According to ML-r²SCAN+rVV10, CuScSnTe2Se in Cmcm has a B_0 of 53 GPa.

At the ML-HSE06 level, C replacing As (C_{As}) in lanthanum diarsenide (LaAs₂) in P2₁/c (remark: further charges may be stable) shows a (0/−1) level relative to the valence band maximum of 0.2 eV.

At the ML-r²SCAN level, a (210)-oriented surface of rubidium tetrafluoroborate (RbBF₄) in Pnma (from the bulk band edges) shows an ionisation energy of 9.6 eV.

At the ML-r²SCAN level, the TiRe/diamond (001) interface shows an interface energy E_int of 3.3 J/m^2.